Surrogate-model predictions

## rutile SnO2, substitutional Mg on the Sn site as a nearest neighbour of substitutional Si on the O site
ML-HSE06 results
fixed-charge binding energy (q = 0): 2.82 eV

## α-Al2O3, one Hf atom in place of a host Al atom as a nearest neighbour of substitutional Se on the O site
estimated HSE06 results
binding energy associated with Hf_Al(+1) + Se_O(+2) → Hf_Al–Se_O(+3): -0.58 eV

## Si (Fd-3m), Li(Si) diffusing via V(Si) [+1], diamond-cubic
ML-HSE06 results
migration energy: 1.36 eV

## wurtzite AlN, Ag_Al-Lu_Al pair
ML-predicted HSE06 results
remark: shallow levels aren't counted
0/-1 charge-state transition energy above the VBM: 1.22 eV

## β-Ga2O3, one N atom in an interstitial position next to interstitial Cl
surrogate HSE06 results
equilibrium binding energy at mid-gap: 0.33 eV

## rutile TiO2, substitutional N on the O site and K at a site normally held by Ti side by side
estimated HSE06 results
fixed-charge binding energy (q = +2): 1.7 eV

## monoclinic HfO2, one Na atom in place of a host Hf atom next to Ta on the Hf sublattice
estimated HSE06 results
neutral binding energy: 4.07 eV

## bixbyite In2O3 (Ia-3), complex of calcium substituting for indium and silicon in place of one oxygen atom
estimated HSE06 results
remark: shallow levels aren't counted
+3/+1 level relative to the VBM: 2.27 eV

## wurtzite GaN, C_N-N_i complex
surrogate HSE06 results
binding energy associated with C_N(-1) + N_i(+1) → C_N–N_i(0): 1.38 eV

## m-ZrO2, Ni-on-Zr substitution with Be at a site normally held by Zr as its nearest neighbour
ML-predicted HSE06 results
defect-pair binding energy for Be_Zr(-2) + Ni_Zr(0) → Be_Zr–Ni_Zr(-2): 0.72 eV

## InGaZnO4 (P2/m), single Sr atom replacing Ga adjacent to substitutional Ge on the In site, an ordered alloy
surrogate HSE06 results
complex binding energy for total charge +2: 0.2 eV

## wurtzite BeO, O on Be's site next to Sr on Be's site
surrogate HSE06 results
binding energy associated with O_Be(+1) + Sr_Be(0) → O_Be–Sr_Be(+1): 1.6 eV

## 4H-SiC, arsenic substituting for silicon paired with substitutional magnesium on the silicon sublattice
ML-predicted HSE06 results
remark: shallow levels aren't counted
transition level above valence band (0/-1): 0.8 eV

## SrTiO3, interstitially diffusing I in the -1 charge state, tetragonal
estimated HSE06 results
migration barrier: 1.45 eV

## β-Si3N4, substitutional Ag on the Si sublattice paired with Be replacing a Si atom
surrogate HSE06 results
binding energy (positive if they attract) (Ag_Si(-3) + Be_Si(-2) → Ag_Si–Be_Si(-5)): -2.29 eV

## rhombohedral LaAlO3 (R-3c), N substituting for O adjacent to Ti substituting for Al
ML-predicted HSE06 results
Fermi-level-dependent binding energy at mid-gap: 0.52 eV

## germanium, nearest-neighbor pair of an extra, interstitial lithium atom and phosphorus replacing a germanium atom
estimated HSE06 results
defect-pair binding energy for P_Ge(+1) + Li_i(+1) → P_Ge–Li_i(+2): -0.38 eV

## SiGe, ordered as zinc blende (the real alloy is random), V_Si vacancy beside an Al_Si substitution
ML-HSE06 results
binding energy (positive if they attract) (Al_Si(-1) + v_Si(0) → Al_Si–v_Si(-1)): 0.17 eV

## alpha-quartz GeO2 (P3121), one Fe atom in place of a host Ge atom in the first coordination shell of the N_O substitutional defect
ML-predicted HSE06 results
binding energy with pair and constituents neutral: 0.73 eV

## W (Im-3m), Li_W + V_W complex, bcc
ML-predicted r2SCAN results
hopping barrier for long-range diffusion: 1.73 eV

## Ag (Fm-3m), vacancy-mediated Au_Ag (V_Ag partner), fcc
ML-estimated r2SCAN results
hopping barrier for long-range diffusion: 0.82 eV

## ceria (CeO2) (Fm-3m), Cu_Ce-Hf_Ce pair
ML-predicted HSE06 results
pair binding energy at total charge 0: 0.58 eV

## zinc-blende ZnSe, complex of Nb substituting for Zn and a Zn vacancy
ML-estimated HSE06 results
remark: shallow levels aren't counted
transition level above valence band (+1/-1): 0.34 eV

## 2H-WS2 (P63/mmc), complex of substitutional Se on the S sublattice and Ta at a W site
estimated HSE06 results
equilibrium binding energy at the valence band's top: -0.06 eV

## Hf0.5Zr0.5O2 in hafnia's polar orthorhombic form, with Hf and Zr in alternate (001) planes, Sc substituting for Hf beside Ge in place of one Zr atom
ML-HSE06 results
remark: shallow levels aren't counted
location of ε(0/-1) above the valence band edge: 0.93 eV

## zinc-blende GaAs, extra, interstitial C atom beside Ga in place of one As atom
ML-HSE06 results
binding energy for Ga_As(0) + C_i(+1) → Ga_As–C_i(+1): 1.74 eV

## cuprite Cu2O, 1NN complex of S substituting for O with La substituting for Cu
ML-estimated HSE06 results
binding energy (positive if they attract) (Fermi level at the valence band's top): 0.06 eV

## zinc-blende ZnS, interstitial Ta atoms in the +3 charge state
ML-estimated HSE06 results
energy barrier for diffusion (excluding formation): 1.3 eV

## zinc-blende InP, H interstitial carrying total charge -1
estimated r2SCAN results
migration barrier: 1.09 eV

## hexagonal La2O3 (P-3m1), Mn on La's site next to interstitial F
ML-HSE06 results
remark: shallow levels aren't counted
0/-1 charge-state transition energy above the VBM: 1.76 eV

## α-quartz SiO2, nearest-neighbour pair of As at a site normally held by O and Li at an interstitial site
ML-estimated HSE06 results
remark: shallow levels aren't counted
+2/+1 ionization level above the VBM: 1.48 eV

## rock-salt MgO, nearest-neighbour pair of a single Sr atom replacing Mg and one Li atom in place of a host Mg atom
ML-estimated HSE06 results
remark: shallow levels aren't counted
distance of the +1/0 level below the conduction band: 6.09 eV